Estimates, from a fitted model

For each compound: ML-estimated average atomic volume [Å³ per atom]; ML-estimated Debye temperature [kelvin]; ML-estimated shear modulus [GPa]
Ba4O12RhSi3: 15.2, 372, 39.5
K4OsO4: 19.0, 260, 16.2
Zr3Cd3AlF20: 15.5, 309, 24.2
SbTeSe2Cl6 (P2_12_12_1): 30, 146, 6.5
NdSi4Ni4: 14.0, 464, 80
GeH8Br2N4O2: 11.7, 250, 8.1
Ca7Al4Fe2O16: 12.5, 545, 58
MgPd2Se4: 22, 216, 19.2
La2Ge6Ir3: 19.0, 267, 51
CsHICl7: 28, 132, 4.89
AgCu(SO4)F: 12.3, 293, 21.0
H4HgSe2C2O8F6: 12.5, 202, 8.0
NaZnH5C2V2O6 (P-1): 10.2, 422, 24.1
cesium hexabromohafnate: 36, 122, 7.0
SrCrAsMo3O7: 12.5, 425, 73
Ca2Zn2Si5HO15 (P-1): 11.5, 534, 48.6
Cs1.8KRb0.2MoF6 (Fm-3m): 19.5, 235, 15.8
Li4Ce3Si4: 20, 338, 40.2
NbSiP: 15.0, 590, 117
LaO0.49F0.51BiS2 (P4/nmm): 23, 229, 30.8
Ba3PN: 30, 176, 16.7
BeTl2F1.2Cl2.8: 24, 141, 7.7
Ga0.71Cu0.735Sn0.0285Ge0.2565S2: 19.5, 321, 30.4
BiSe0.2S0.8: 27, 166, 19.3
NaNb7Cu3O21: 11.2, 508, 70
Yb2B3: 13.1, 368, 67
Nb3Tl9Si3O7F22: 17.0, 193, 14.5
MgYb: 30, 195, 17.0
BaNi2Ge2O7: 13.0, 392, 44.8
HfAuH8Se2NCl6: 17.6, 157, 6.4
Cs2VAg2AuO6: 18.9, 187, 14.0
La4N2Se2S: 24, 242, 32.0